Machine-learning estimates, not calculations

Calculations on a C-for-O substitution neighboring interstitial Be in α-Al$_2$O$_3$ with estimated HSE yield a binding energy (positive if they attract) (C_O(+4) + Be_i(+2) → C_O–Be_i(+6)) of -2.15 eV.
Calculations on Ti$_{\mathrm{i}}$ diffusion in zircon-type ZrSiO$_4$ (neutral) with surrogate HSE yield a migration barrier of 0.65 eV.
Calculations on an Y-for-Ga substitution neighboring a N self-interstitial in wurtzite GaN with ML-predicted HSE (remark: shallow levels aren't counted) yield a transition level below conduction band (+3/+2) of 3.11 eV.
With estimated HSE, we obtain for a Se-for-N substitution neighboring a Sn-for-Al substitution in 2H-AlN (remark: shallow levels aren't counted) a transition level above valence band (+2/0) of 3.58 eV.
With estimated HSE, we obtain for Ru migration by the interstitial mechanism in CdTe (F-43m) (zinc-blende, charge +4) a migration barrier of 1.35 eV.
Calculations on a C-for-O substitution neighboring a Sb-for-Ga substitution in beta-Ga$_2$O$_3$ (C2/m) with ML-predicted HSE yield a binding energy (positive if they attract) (C_O(+4) + Sb_Ga(+2) → C_O–Sb_Ga(+6)) of -1.88 eV.
With ML-r²SCAN, we obtain for Ag migration by the interstitial mechanism in GeO2 (P3121) (α-quartz, charge +2) a migration barrier of 0.25 eV.
With ML-estimated HSE, we obtain for a N-for-O substitution neighboring an O vacancy in monoclinic HfO$_2$ (remark: shallow levels aren't counted) a transition level above valence band (+7/+6) of 0.21 eV.
Calculations on In on O's site next to a vacancy of In in bixbyite In2O3 (Ia-3) with estimated HSE (remark: shallow levels aren't counted) yield a transition level above valence band (+2/+1) of 2.13 eV.
Calculations on Te on Si's site next to vanadium (V, which isn't a vacancy) on Si's site in 4H-SiC (P63mc) with surrogate HSE yield a binding energy (positive if they attract) (Te_Si(+2) + vanadium_Si(+1) → Te_Si–vanadium_Si(+3)) of -0.68 eV.
Calculations on Fe on Zr's site next to P on Zr's site in HfZrO4 (Pc) (an ordered alloy) with estimated HSE yield a binding energy (positive if they attract) (Fe_Zr(-2) + P_Zr(-3) → Fe_Zr–P_Zr(-5)) of -0.36 eV.
With ML-estimated HSE, we obtain for a Se-vacancy complex in cubic diamond (C) (remark: shallow levels aren't counted) a transition level above valence band (-1/-2) of 4.71 eV.